Estimates from a network trained on simulations for real and hypothetical materials.

Compound & Theory & Remark & n-type SBH [eV] \\
\hline
monolayer MoSSe (S side down) on IrTe2 & ML-r²SCAN+rVV10 with HSE06 band edges & this method failed a lab check & 0.57 \\
AuAl₂ (111)/1L PtS₂ & ML-r²SCAN+rVV10 with HSE06 band edges & this method failed a lab check & 1.02 \\
Pt₃Sn (111)/1L PtTe₂ & ML-r²SCAN+rVV10 with HSE06 band edges & this method failed a lab check & 0.86 \\
NbSe₂/1L WS₂ & ML-r²SCAN+rVV10 with HSE06 band edges & this method failed a lab check & 1.75 \\
ZrSiS/1L WSe₂ & ML-r²SCAN+rVV10 with HSE06 band edges & this method failed a lab check & 1.35 \\
monolayer MoSi2N4 on RuO2(110) & ML-r²SCAN+rVV10 with HSE06 band edges & this method failed a lab check & 1.49 \\
TiTe₂/1L Bi₂Te₃ & ML-r²SCAN+rVV10 with HSE06 band edges & this method failed a lab check & -0.08 \\
Sn (101)/1L h-BN & ML-r²SCAN+rVV10 with HSE06 band edges & this method failed a lab check & 2.82 \\
RuO₂ (110)/1L BiOBr & ML-r²SCAN+rVV10 with HSE06 band edges & this method failed a lab check & 0.31 \\
monolayer TiS3 on TiC(100) & ML-r²SCAN+rVV10 with HSE06 band edges & this method failed a lab check & 0.24 \\
monolayer MoSi2N4 on V(110) & ML-r²SCAN+rVV10 with HSE06 band edges & this method failed a lab check & 0.06 \\
monolayer MoSSe (Se side down) on Pb(100) & ML-r²SCAN+rVV10 with HSE06 band edges & this method failed a lab check & 0.64 \\
Pt (110)/1L GaS & ML-r²SCAN+rVV10 with HSE06 band edges & this method failed a lab check & 1.03 \\
monolayer SnSe on HfTe2 & ML-r²SCAN+rVV10 with HSE06 band edges & this method failed a lab check & 1.44 \\
TaC (100)/1L MoS₂ & ML-r²SCAN+rVV10 with HSE06 band edges & this method failed a lab check & 0.20 \\
AuIn₂ (111)/1L WS₂ & ML-r²SCAN+rVV10 with HSE06 band edges & this method failed a lab check & 0.56 \\
monolayer MoS2 on HfN(100) & ML-r²SCAN+rVV10 with HSE06 band edges & this method failed a lab check & 0.32 \\
Rh (100)/1L WSe₂ & ML-r²SCAN+rVV10 with HSE06 band edges & this method failed a lab check & 0.96 \\
Pt (100)/1L MoS₂ & ML-r²SCAN+rVV10 with HSE06 band edges & this method failed a lab check & 0.91 \\
monolayer ZrS3 on Mo(111) & ML-r²SCAN+rVV10 with HSE06 band edges & this method failed a lab check & 0.03 \\
Td-WTe₂/1L phosphorene & ML-r²SCAN+rVV10 with HSE06 band edges & this method failed a lab check & 0.88 \\
Os (101̄0)/1L WSi₂N₄ & ML-r²SCAN+rVV10 with HSE06 band edges & this method failed a lab check & 1.12 \\
Sn (100)/1L α-In₂Se₃ (tetrahedral In down) & ML-r²SCAN+rVV10 with HSE06 band edges & this method failed a lab check & 0.28 \\
AuIn₂ (111)/1L ZrNCl & ML-r²SCAN+rVV10 with HSE06 band edges & this method failed a lab check & 0.16 \\
Au (100)/1L PtTe₂ & ML-r²SCAN+rVV10 with HSE06 band edges & this method failed a lab check & 0.79 \\
Pt₃Sn (111)/1L α-In₂Se₃ (tetrahedral In down) & ML-r²SCAN+rVV10 with HSE06 band edges & this method failed a lab check & 0.74 \\
monolayer h-BN on Nb2CS2 & ML-r²SCAN+rVV10 with HSE06 band edges & this method failed a lab check & 3.98 \\
ZrSiTe/1L BiOI & ML-r²SCAN+rVV10 with HSE06 band edges & this method failed a lab check & 0.10 \\
monolayer WSSe (S side down) on Cu3Au(111) & ML-r²SCAN+rVV10 with HSE06 band edges & this method failed a lab check & 0.47 \\
TiN (100)/1L GaTe & ML-r²SCAN+rVV10 with HSE06 band edges & this method failed a lab check & 0.18 \\
IrTe₂/1L h-BN & ML-r²SCAN+rVV10 with HSE06 band edges & this method failed a lab check & 3.79 \\
Rh (110)/1L BiOI & ML-r²SCAN+rVV10 with HSE06 band edges & this method failed a lab check & -0.43 \\